# A fitted model's guesses

compound, method, remark, work of separation [J/m²]
Sr(111) deposited on Zr-terminated orthorhombic perovskite-structured CaZrO3(010), ML-r2SCAN+rVV10, this method failed a lab check, 1.25
Pb(001) deposited on fluorite-structured CeO2(110), ML-r2SCAN+rVV10, this method failed a lab check, 0.81
Cu(001) deposited on rock salt-structured VC(110), ML-r2SCAN+rVV10, this method failed a lab check, 3.65
CuAu(101) deposited on Ta-terminated 211 MAX-structured Ta2AlC(0001), ML-r2SCAN+rVV10, this method failed a lab check, 4.20